Approximate values from a learned model for real and hypothetical materials (not first-principles results)

formula; space group; system; method; remark; result
O5PbRa4; I4, No. 79; -; ML-r²SCAN; -; G 25.3 GPa
Al8In3O18Sc; C2/c, No. 15; -; ML-HSE06; -; predicted electronic band gap 4.99 eV
Ge3O13Sn3; P21/m, No. 11; -; ML-r²SCAN; -; predicted electronic band gap 1.73 eV
Zr3AlN(001) (Cmcm)/cadmium selenide (110) (F-43m) interface; -; -; ML-r2SCAN+rVV10 with HSE06 band edges; this method failed a lab check; n-type SBH -0.31 eV
ordered Ga0.5Sc0.5N; Pna21, No. 33; -; ML-G0W0 with spin-orbit coupling; -; predicted electronic band gap 4.34 eV
C9In6Nb8P6Ta10; Imm2, No. 44; -; ML-rev-vdW-DF2; -; predicted electronic band gap 0.00 eV
single-layer hafnium diselenide/hafnium(0001) interface; -; -; ML-r2SCAN+rVV10; -; ideal work of separation (unrelaxed) 1.97 J/m^2
junction between In0.25Al0.1875Ga0.5625As and In0.5Al0.375Ga0.125P on In0.25Ga0.75As(001); -; -; ML-HSE06+SOC; this method failed a lab check; CBO (second layer − the first layer) 0.29 eV
C2Hf7LaN6; P31m, No. 157; (11-20) surface; ML-r2SCAN+rVV10; -; surface energy 2.30 J/m^2
hexagonal O3Tb2; -; -; ML-r²SCAN; -; static dielectric constant κ 19.4
bilayer Nb2PdTe6; -; -; ML-r2SCAN+rVV10; this method failed a lab check; work of adhesion (Wad) 0.360 J/m^2
zirconium nitride (100) (Fm-3m)/rubidium chloride (100) (Fm-3m) interface, fit 2; -; -; ML-r2SCAN+rVV10 with HSE06 band edges; this method failed a lab check; n-type SBH 0.49 eV
As3Mg2PSn2; C2, No. 5; P-site vacancy; ML-DD-RSH-CAM; further charges may be stable; E(+/0) - E_VBM 0.77 eV
amorphous Si49La24B19P8 oxide; -; -; ML-r2SCAN+rVV10; a learned potential made the glass; formation energy -3.06 eV atom⁻¹
NaTe2Y; R-3m, No. 166; Y-site vacancy, at the defect's most favorable μ limit; ML-r2SCAN+rVV10 with HSE06 band edges; further charges may be stable; defect formation enthalpy with the Fermi energy at midgap 1.62 eV
Mn2InF5; P21; -; ML-r2SCAN+U; -; formation energy from the elements -2.63 eV atom⁻¹
Ga5MgMoTa2; P-31m, No. 162; -; ML-r²SCAN; -; bulk modulus 136 GPa
chalcopyrite GeMgP2; -; Fe at the Ge position; an ML model of the study of a defect (r2SCAN, against HSE06's band edges); further charges may be stable; mid-gap defect formation energy in the most favourable chemical-potential limit 2.06 eV
Al2As2Be3Sb2; C2/c, No. 15; interstitial Al, at the defect's most favorable μ limit; ML-r2SCAN with HSE06 band edges; further charges may be stable; defect formation enthalpy with the Fermi energy at midgap 2.91 eV
K7Zn8Cu8AgF48; P-31c; -; ML-r²SCAN; -; G 28.4 GPa
Ba12Na4O24OsRu3; I4/m, No. 87; -; ML-r2SCAN+U; -; hole mass 11.3 m₀
AgCl6FrGe2; Pa-3, No. 205; (210) surface; ML-r²SCAN; -; surface energy 0.11 J/m^2
KInSe2; P21212; -; ML-r²SCAN; -; high-frequency dielectric constant ε∞ (r2SCAN) 5.10
amorphous Zn0.51Mg0.29Ga0.13Sn0.07O1.14; -; -; ML-r2SCAN+rVV10; a learned potential made the glass; elastic modulus 106 GPa
Ca2HfP4Y; P2/m, No. 10; -; ML-r²SCAN; -; predicted electronic band gap 0.00 eV
single-layer tin monosulfide/vanadium disulfide interface; -; -; ML-r2SCAN+rVV10 with HSE06 band edges; this method failed a lab check; n-type SBH 1.83 eV
AuBCr4N7PtTi2; P31m, No. 157; (10-10) surface; ML-r²SCAN; -; surface energy 1.85 J/m^2
Ga2ZrO5; Pnma; (201) surface, from the bulk band edges; ML-r²SCAN; -; valence band maximum below the vacuum level 7.49 eV
potassium hexafluorosilicate (111) (Fm-3m)/osmium diantimonide (010) (Pnnm) interface, fit 2; -; -; ML-r2SCAN+rVV10 with HSE06 band edges; -; VBO (film − the substrate) -4.42 eV
amorphous S0.68As0.2Ge0.12; -; -; ML-r2SCAN+rVV10; a learned potential made the glass; elastic modulus 12.9 GPa
WSi3 on an amorphous hafnium silicate substrate, with 7 interfacial O atoms per nm²; -; -; ML-r²SCAN; "a learned potential made the glass; this method failed a lab check"; metal gate effective work function 4.32 eV
Cu(111) on NaTaO3(010) (orthorhombic perovskite structure); -; -; ML-r2SCAN+rVV10 with HSE06 band edges; -; n-type SBH 0.60 eV